Surrogate-model predictions for known or invented materials.

We ran ML-DFT-r2SCAN on orthorhombic Cu3 Ga1 Ir3 Sn3 Zr5 (#38) and found that its ΔH$_f$ is -0.66 eV per atom.